Machine-learning estimates, not calculations

compound, method, work of separation W_sep [J/m²]
R-3m Ba3As2O8(01-12) on P4/nmm CaHCl(001), ML-estimated r²SCAN+rVV10, 0.45